Machine-learning estimates, not calculations

Pm-3m TiRe(110) on Fm-3m Th(111) | ML-r2SCAN+rVV10 | work of separation 3.76 J/m²
cubic BaTe(100) with a hexagonal TiSe(10-10) overlayer | ML-r2SCAN+rVV10 (remark: this method failed a lab check: work of separation) | work of separation 0.52 J/m²